formula	theory	remark	result
RbDyS2 (11-20)/GaS (0001) heterojunction	ML-r2SCAN+rVV10 with HSE06 band edges	4f levels left out	valence band step from GaS to RbDyS2 0.76 eV
V2Se9 (110)/Ca2SnO4 (111) heterojunction	ML-r2SCAN+rVV10 with HSE06 band edges	-	valence band step from Ca2SnO4 to V2Se9 1.87 eV
CsCl (110)/As2Te3 (001) heterojunction	ML-r2SCAN+rVV10 with HSE06 band edges	-	valence band step from As2Te3 to CsCl -2.20 eV
P21/c Ca3WO6(010) on R-3m NaInS2(10-14)	ML-r2SCAN+rVV10 with HSE06 band edges	-	valence band step from NaInS2 to Ca3WO6 -1.43 eV
Immm Na2PtO2(011) on P2/c ScTaO4(010)	ML-r2SCAN+rVV10 with HSE06 band edges	-	valence band step from ScTaO4 to Na2PtO2 2.35 eV
CuInO2 (01-12)/GaS (0001) heterojunction	ML-r2SCAN+rVV10 with HSE06 band edges	-	valence band step from GaS to CuInO2 0.79 eV
YCuO2 (10-10)/InP (110) heterojunction	ML-r2SCAN+rVV10 with HSE06 band edges	-	valence band step from InP to YCuO2 -0.78 eV
ZrSe3 (001)/cubic GaN (110) heterojunction	ML-r2SCAN+rVV10 with HSE06 band edges	-	valence band step from GaN to ZrSe3 0.30 eV
SiO2 (100) [I-42d]/Pb2OClF (001) heterojunction	ML-r2SCAN+rVV10 with HSE06 band edges	-	valence band step from Pb2OClF to SiO2 -2.40 eV
LiBr (110)/RuP2 (101) heterojunction	ML-r2SCAN+rVV10 with HSE06 band edges	-	valence band step from RuP2 to LiBr -2.51 eV
P21/m ZrSe3(001) on R-3m RbHoS2(0001)	ML-r2SCAN+rVV10 with HSE06 band edges	4f levels left out	valence band step from RbHoS2 to ZrSe3 -0.47 eV
MgF2 (100)/NaHoS2 (0001) heterojunction	ML-r2SCAN+rVV10 with HSE06 band edges	4f levels left out	valence band step from NaHoS2 to MgF2 -6.95 eV